Machine-learning estimates, not calculations

Task: estimate the estimated HSE06 result for a complex of one Cd atom in place of a host Ga atom and Zn on the Ga sublattice at nearest-neighbour separation in β-Ga2O3.
Answer: binding energy for E_F pinned at the host's own trapped hole's level 0.19 eV

Task: estimate the ML-HSE06 result for the Cd_Al-H_i complex in wurtzite AlN [P63mc].
Answer: binding energy of the pair in charge state +1 0.51 eV

Task: estimate the ML-predicted HSE06 result for a nearest-neighbor pair of a Cu interstitial and F replacing an O atom in bixbyite In2O3 [Ia-3].
Answer: binding energy for F_O(+1) + Cu_i(+2) → F_O–Cu_i(+3) -0.7 eV

Q: What does ML-estimated HSE06 give for a vacant O site next to interstitial Cu in monoclinic HfO2?
A: The binding energy of the pair in charge state -2 is 1.42 eV.

Task: estimate the ML-predicted HSE06 result for the 1NN complex of Se on the Si sublattice with B substituting for Si in 4H-SiC.
Answer: charge-conserving binding energy for B_Si(-1) + Se_Si(0) → B_Si–Se_Si(-1) 0.26 eV

Task: estimate the ML-predicted HSE06 result for the N_B-K_i complex in bulk hexagonal BN.
Answer: binding energy (positive if they attract) (N_B(0) + K_i(-1) → N_B–K_i(-1)) 3.61 eV

Q: What does ML-HSE06 give for a complex of the vanadium interstitial and the beryllium interstitial in wurtzite GaN?
A: The association energy for Be<sub>i</sub><sup>2+</sup> + vanadium<sub>i</sub><sup>0</sup> ⇌ (Be<sub>i</sub>–vanadium<sub>i</sub>)<sup>2+</sup> (energy cost of separating the pair) is 0.67 eV.

Q: What does surrogate HSE06 give for the Cu_Zr-F_i complex in HfZrO4 [Pc] (an ordered alloy)?
A: The binding energy (positive if they attract) (Cu_Zr(-2) + F_i(-1) → Cu_Zr–F_i(-3)) is 0.23 eV.